Estimates, from a fitted model

For each compound: ML-estimated coefficient of thermal expansion [10⁻⁶/K]; ML-estimated Hill shear modulus [GPa]; ML-estimated Debye temperature [K]
GdFe0.8Co0.2O3 | 9.3 78 458
Co0.1Ti1.9AlC | 8.4 113 712
Ru0.9Sm0.1S1.97 | 8.3 88 475
N24Ho136 | 10.2 33.8 211
I10Tm9S27 | 19.9 11.9 172
Tl2Ga2Hg3Se7 | 11.2 14.0 143
TbSI (Pmmn) | 16.5 13.7 165
Ir0.26Pt0.74 | 8.3 90 273
MnNaGe3N3O | 9.1 43.4 402
Zr3HfTi3Se14 | 14.5 23.5 221
CoEr3Ge2 | 11.4 52 282
Pb0.86Cd0.14Te | 20.7 22.2 166
Fe0.7Ni0.3Cl2 | 19.3 13.0 218
cerium(IV) germanate | 5.9 64 438
orthorhombic TeI4N15 (Pbcn) | 29.6 5.8 151
Sn3Ag2TiPr3 | 13.6 36.0 244
PbCa2S4 | 14.0 22.7 251
BiW2BaBrO6 | 13.5 28.4 228
LuNaSi2O6 | 8.3 58 510
YGe2 | 14.4 32.5 282
In2Ir | 11.5 50 242
KYMo2O8 | 14.3 25.7 321
MnCoNiCr | 15.1 83 456
As0.25Pm0.75 | 12.6 28.8 208